Values estimated by a neural network for materials that may not exist (not first-principles results).

ML-r2SCAN+rVV10 run on IrO(S2O5)(SO3) (space group Cc) finished: valence-band hole effective mass = 7 m0
ML-r2SCANh run on NbGaSr2O6 (space group C2/c, no. 15) (remark: without LO-TO splitting) finished: highest Γ-point phonon frequency = 852 1/cm
ML-r2SCAN run on a-Al0.98Sc0.02O1.225N0.183 (remark: a learned potential made the glass) finished: ΔE_form = -2.8 eV/atom
ML-r2SCAN+rVV10 run on C2H5O6As (space group P21/c, no. 14) finished: valence-band hole effective mass = 12 m0
ML-HSE06+D3 run on NaSbS2 (space group R-3m, no. 166) finished: ε∞ = 9
ML-r2SCAN+rVV10 run on amorphous Si45Al28B19Ni8 oxide (remark: a learned potential made the glass) finished: per-atom formation energy = -2.9 eV/atom
ML-r2SCAN run on Sn3Fe2La3 (space group Immm, no. 71) finished: predicted band gap = 0.0 eV
ML-r2SCAN+rVV10 with HSE06 band edges run on AuZn(110)/tetragonal ZrO2(001) (remark: this method failed a lab check) finished: electron barrier height = 1.2 eV
ML-r2SCAN run on Ge2PbSe3S3 (space group P1, no. 1) finished: elastic shear modulus = 10 GPa
ML-r2SCAN with HSE06 band edges run on VB on CdS(0001) (remark: this method failed a lab check) finished: electron barrier height = -0.2 eV
ML-r2SCAN run on Ir9TiO17 (space group P1, no. 1) finished: E_f = -1.0 eV/atom
ML-r2SCAN run on Si3Zr gate electrode on amorphous SiO2 (remark: a learned potential made the glass) finished: rigid work of separation = 0.7 J m⁻²